Si₂₃Sc₁₅.₃O₄₇.₅N₁₄.₂ glass by ML-r²SCAN (remark: a learned potential made the glass) => energy of formation per atom -2.73 eV/atom
AsSbTe glass (atomic ratio As:Sb:Te = 30:8:62) by ML-r²SCAN+D3 (remark: a learned potential made the glass) => energy of formation per atom 0.10 eV/atom
amorphous Al55Ge45 oxide by ML-r²SCAN (remark: a learned potential made the glass) => energy of formation per atom -2.63 eV/atom
amorphous As14Si20Se66 by ML-r²SCAN+D3 (remark: a learned potential made the glass) => energy of formation per atom -0.25 eV/atom
amorphous Si45Y36Ta19 oxide by ML-r²SCAN (remark: a learned potential made the glass) => energy of formation per atom -3.24 eV/atom
Si₃₀.₅Sc₃.₄O₆₆.₁ glass by ML-r²SCAN (remark: a learned potential made the glass) => energy of formation per atom -2.97 eV/atom
GeAsTe glass (atomic ratio Ge:As:Te = 15:24:61) by ML-r²SCAN+D3 (remark: a learned potential made the glass) => energy of formation per atom 0.10 eV/atom
Al₁₆.₄Si₁₅.₆Sr₆.₁O₆₁.₉ glass by ML-r²SCAN (remark: a learned potential made the glass) => energy of formation per atom -3.10 eV/atom
amorphous Ge24Se76 by ML-r²SCAN+D3 (remark: a learned potential made the glass) => energy of formation per atom -0.12 eV/atom
amorphous Si52Y24Al24 oxide by ML-r²SCAN (remark: a learned potential made the glass) => energy of formation per atom -3.18 eV/atom
amorphous Ge44Ga48Se8 by ML-r²SCAN+D3 (remark: a learned potential made the glass) => energy of formation per atom -0.28 eV/atom
GaGeSiSe glass (atomic ratio Ga:Ge:Si:Se = 16:6:32:46) by ML-r²SCAN+D3 (remark: a learned potential made the glass) => energy of formation per atom -0.28 eV/atom
amorphous La51Si44Ti5 oxide by ML-r²SCAN (remark: a learned potential made the glass) => energy of formation per atom -3.41 eV/atom
GaGeSeS glass (atomic ratio Ga:Ge:Se:S = 20:19:13:48) by ML-r²SCAN+D3 (remark: a learned potential made the glass) => energy of formation per atom -0.47 eV/atom
Si₂₄.₈Y₁₀.₈Ti₃.₁O₃₉.₈N₂₁.₄ glass by ML-r²SCAN (remark: a learned potential made the glass) => energy of formation per atom -2.48 eV/atom
Si₂₁Ta₆.₃Sc₆O₆₆.₇ glass by ML-r²SCAN (remark: a learned potential made the glass) => energy of formation per atom -3.03 eV/atom